# Neural-network predictions

| Crystal | Symmetry | Theory | Remark | Result |
|---|---|---|---|---|
| Sr6Al5In8As17 | C2/c | ML-r²SCAN+rVV10 | - | mean κ_lat at 300 K with no phonon–isotope scattering (r2SCAN phonon BTE) 1.2 W/m-K |
| ZrC(100)/cubic C(100) interface | - | ML-r²SCAN+rVV10 with HSE06 band edges | this method failed a lab check | ΦBn 4.3 eV |